- TiWN2 (titanium tungsten nitride) (C2/m), (11-2) slab: ML-r²SCAN E_vac − E_F 3.2 eV
- NiSi2 on 4H-SiC(0001): ML-r2SCAN with HSE06 band edges (remark: this method failed a lab check) Φ_Bn 1.1 eV